Zr/a-ZrO2, with 2 O/nm² at the interface; ML-r2SCAN (remark: a learned potential made the glass); work of adhesion W_ad for rigid separation: 4.3 J/m2
BaTi/a-ZrO2, with 7 O/nm² at the interface; ML-r2SCAN (remark: a learned potential made the glass); work of adhesion W_ad for rigid separation: 3.2 J/m2
Ti3Re/a-ZrO2; ML-r2SCAN (remark: a learned potential made the glass); work of adhesion W_ad for rigid separation: 4.2 J/m2
crystalline Hf3Au/a-SiO2; ML-r2SCAN (remark: a learned potential made the glass); work of adhesion W_ad for rigid separation: 2.9 J/m2
crystalline RuTiC2/a-Al2O3; ML-r2SCAN (remark: a learned potential made the glass); work of adhesion W_ad for rigid separation: 1.1 J/m2
IrHf/a-Al2O3, with 4.5 O/nm² at the interface; ML-r2SCAN (remark: a learned potential made the glass); work of adhesion W_ad for rigid separation: 3.4 J/m2
Al/a-ZrO2; ML-r2SCAN (remark: a learned potential made the glass); work of adhesion W_ad for rigid separation: 2.1 J/m2
crystalline Nb3TiN4 on amorphous Al2O3; ML-r2SCAN (remark: a learned potential made the glass); work of adhesion W_ad for rigid separation: 1.2 J/m2
largely disordered SrZr on amorphous ZrO2; ML-r2SCAN (remark: a learned potential made the glass); work of adhesion W_ad for rigid separation: 3.9 J/m2
IrNi/a-ZrO2, with 2 O/nm² at the interface; ML-r2SCAN (remark: a learned potential made the glass); work of adhesion W_ad for rigid separation: 2.3 J/m2
crystalline Zr3MoN4/a-HfO2, with 7 O/nm² at the interface; ML-r2SCAN (remark: a learned potential made the glass); work of adhesion W_ad for rigid separation: 4.6 J/m2
crystalline NiMoC2/a-HfO2; ML-r2SCAN (remark: a learned potential made the glass); work of adhesion W_ad for rigid separation: 1.5 J/m2
Y3Ta/a-SiO2; ML-r2SCAN (remark: a learned potential made the glass); work of adhesion W_ad for rigid separation: 3.5 J/m2
largely disordered Zr3Pt/a-HfO2, with 7 O/nm² at the interface; ML-r2SCAN (remark: a learned potential made the glass); work of adhesion W_ad for rigid separation: 3.7 J/m2
largely disordered Ca3Lu/a-ZrO2; ML-r2SCAN (remark: a learned potential made the glass); work of adhesion W_ad for rigid separation: 4.3 J/m2
Sb3Ti on amorphous SiO2; ML-r2SCAN (remark: a learned potential made the glass); work of adhesion W_ad for rigid separation: 0.1 J/m2
largely disordered Y3Ag/a-HfO2; ML-r2SCAN (remark: a learned potential made the glass); work of adhesion W_ad for rigid separation: 4.1 J/m2
TiIr/a-HfO2; ML-r2SCAN (remark: a learned potential made the glass); work of adhesion W_ad for rigid separation: 3.4 J/m2
CoMg on amorphous ZrO2 with 7 O/nm² between them; ML-r2SCAN (remark: a learned potential made the glass); work of adhesion W_ad for rigid separation: 3.4 J/m2
crystalline Zr3HfN4 on amorphous HfSiO4; ML-r2SCAN (remark: a learned potential made the glass); work of adhesion W_ad for rigid separation: 1.3 J/m2
crystalline Ti3Ag/a-SiO2; ML-r2SCAN (remark: a learned potential made the glass); work of adhesion W_ad for rigid separation: 2.7 J/m2
crystalline MoTi/a-SiO2; ML-r2SCAN (remark: a learned potential made the glass); work of adhesion W_ad for rigid separation: 2.9 J/m2
crystalline IrTi/a-Al2O3; ML-r2SCAN (remark: a learned potential made the glass); work of adhesion W_ad for rigid separation: 3.5 J/m2
Os3Ca/a-Al2O3, with 7 O/nm² at the interface; ML-r2SCAN (remark: a learned potential made the glass); work of adhesion W_ad for rigid separation: 2.2 J/m2